Estimates, from a fitted model

Columns: ML-estimated thermal conductivity [W/(m K)]; ML-estimated compression modulus [GPa]; ML-estimated Debye temperature θ_D [K]; ML-estimated formation energy [eV atom⁻¹]; ML-estimated atomic volume [Å³]
Fm-3m LiCl0.75Br0.25: 1.87 31.9 350 -2.0 18.3
BaAg2SnTe4: 0.480 27.7 142 -0.64 33
ordered Zn0.75Cd0.25Te: 3.37 47.1 204 -0.56 29
SbTl3Se3: 0.318 19.2 107 -0.35 30
Mn0.97Fe0.019Co0.001Mg0.005CO3: 4.57 112 522 -1.8 10.3
CuIn0.96Te1.98Se0.02: 3.94 42.0 195 -0.34 29
In4Ga3Sb7: 6.5 52 226 -0.17 32
NiSbOBr2: 1.41 26.8 181 -0.9 23